Rough figures, taken from calculations and perturbed at random

approximate HSE06 run on c-In2O3, empty In lattice site immediately neighbouring Mg on the In sublattice (remark: Mg_In–v_In(-4) may not be converged) finished: -3/-4 ionization level above the VBM = 2.65 eV
approximate HSE06 run on HfZrO4 (Pc), nearest-neighbour configuration of Al at a site normally held by Hf and Ti on the Hf sublattice, an ordered alloy (remark: Al_Hf–Ti_Hf(+1) can rearrange into a lower defect; Al_Hf–Ti_Hf can rearrange into a lower defect; the host may rearrange around Al_Hf–Ti_Hf(+1)) finished: location of ε(+1/0) above the valence band edge = 0.8 eV
approximate HSE06 run on zinc-blende GaSb (F-43m), complex of a Be_Ga substitution and gallium in place of one antimony atom finished: -1/-3 level, VBM-referenced = 0.74 eV
approximate HSE06 run on 3C-SiC, C in place of one Si atom beside B replacing a Si atom finished: +1/0 charge-state transition energy above the VBM = 0.31 eV